Estimates, from a fitted model

# ML-estimated volume per atom [Å³]; ML-estimated Debye temperature [K]; ML-estimated thermal conductivity [W/m·K]; ML-estimated enthalpy of formation [eV/atom]; ML-estimated melting point [K]
AsHK2Mn2S10 23.2 226 1.1 -0.65 720
monoclinic CsYV4O12 (P2_1/c, #14) 15.79 327 2.1 -2.66 1300
SiGaTe3 29.6 184 1.1 -0.30 890
SrPd2Al2O8 13.37 399 3.5 -2.08 1600
Na8AlAgGe2O8 14.81 390 1.5 -1.88 1100
Na3Ta2VF18 16.69 221 1.6 -3.19 650
ZnH6Mn1.26C0.74ONCl 11.39 321 1.5 -0.71 710
Tl3P2H2NO7 14.91 198 0.76 -1.52 720
EuLi2Ge2O6 12.36 423 3.0 -2.41 1400
BaPtNbO6 14.94 307 3.1 -2.18 1700
RuIr 13.76 454 100 -0.04 2600
Li13S5 14.83 572 13 -1.38 1400
SrCrSe2 24.9 224 1.6 -1.42 1600
Sr5N5I3 25.2 209 1.6 -1.25 1200
BaTePO6F 14.27 341 1.9 -2.45 1300
YbTeF 21.9 204 1.8 -2.71 1600